Estimates, from a fitted model

ML-estimated compression modulus [GPa]:
LuTiO3 (space group Pnma) 172
CsNb3O12Se2 56
hexagonal CCo2N (space group #194) 235
P0.02La0.98 27.6
TmNi2Bi 110
europous bromide (EuBr2) 28.8
BaYbSi4N7 177
As6CGe4Ho2 62
H4O6SSr 40.8
CsNOSr 28.6
KF2 24.1
Ba3MoNb0.94Sb0.06O8.5 (space group R-3m) 71
CaH4Na2O4 26.8
Cr-Mg compound Cr0.11Mg0.89 42.6
europium manganese telluride (Eu0.9Mn0.1Te) 39.1
Nb3B 222
Ca-Ni compound CaNi 49.3
Ga-Ni compound Ga0.29Ni3.71 188
HfVPt (space group Fd-3m) 193
Br4K3O3PZn 19.9
ClCoO 38.0
Re3N0.7I0.3 263
Ti0.8V0.2 105
Ba0.42Co4Sb8Sn4 90